Learned estimates of DFT results for real and hypothetical materials:

Calculations on Rh3Na3SiO8 [R-3m] with ML-r2SCAN meta-GGA yield an effective mass of electrons of 1.1 m0.
With ML-r2SCAN+U+rVV10, we obtain for CrCuBaF7 [P21/m] an effective mass of electrons of 21 m0.
With ML-r2SCAN+rVV10, we obtain for GaAgSe2 [I-42d] an effective mass of electrons of 0.10 m0.
Calculations on Cd3Hf2SrGe2O12 [P21/c] with ML-r2SCAN meta-GGA yield an effective mass of electrons of 0.4 m0.
With ML-r2SCAN meta-GGA, we obtain for Pr3WO9B [P63] an effective mass of electrons of 3 m0.
Calculations on C28H28P6 [P-1] with ML-r2SCAN meta-GGA yield an effective mass of electrons of 4 m0.
Calculations on SrP2O6 [C2/c] with ML-r2SCAN meta-GGA yield an effective mass of electrons of 0.5 m0.
With ML-r2SCAN+rVV10, we obtain for C5H8BF3N2 [P21/m] an effective mass of electrons of 3 m0.
Calculations on 6H-A NiBa3Sb2O9 with ML-r2SCAN+U yield an effective mass of electrons of 0.4 m0.
Calculations on H9PtN27O6F20 [P-1] with ML-r2SCAN+rVV10 yield an effective mass of electrons of 21 m0.
Calculations on ScAs3Se6 [Pmn21] with ML-r2SCAN+rVV10 yield an effective mass of electrons of 0.4 m0.
With ML-r2SCAN+rVV10, we obtain for IrSbSe4 [P21/c] an effective mass of electrons of 0.5 m0.
Calculations on Pd2Bi2O7 [Fd-3m] with ML-HSE06 hybrid DFT yield an effective mass of electrons of 0.9 m0.
Calculations on CdY2Se4 [Fd-3m] with ML-r2SCAN+rVV10 yield an effective mass of electrons of 0.20 m0.
Calculations on TiYLiO4 [I4mm] with ML-r2SCAN+U yield an effective mass of electrons of 0.7 m0.
With ML-r2SCAN+U, we obtain for CrKTl2F6 [Fm-3m] an effective mass of electrons of 0.8 m0.
Calculations on Ba2AlWO6 [R-3m] with ML-r2SCAN+U yield an effective mass of electrons of 3 m0.
With ML-r2SCAN meta-GGA, we obtain for YKCs2F6 [Fm-3m] an effective mass of electrons of 0.5 m0.
Calculations on Zr3Ba8Sb4O24 [I4/mmm] with ML-r2SCAN meta-GGA yield an effective mass of electrons of 0.6 m0.
Calculations on Ca(AsF6)(BF4) [Pnma] with ML-r2SCAN meta-GGA yield an effective mass of electrons of 1.2 m0.
Calculations on Ba6ZnRu2O12 [C2/m] with ML-r2SCAN+U yield an effective mass of electrons of 10 m0.
With ML-r2SCAN+rVV10, we obtain for RbNa4Br5 [Immm] an effective mass of electrons of 0.4 m0.
Calculations on HgCl [I4/mmm] with ML-r2SCAN+rVV10 yield an effective mass of electrons of 0.4 m0.
Calculations on Tm2Ge2O7 [P41212] with ML-r2SCAN meta-GGA yield an effective mass of electrons of 0.4 m0.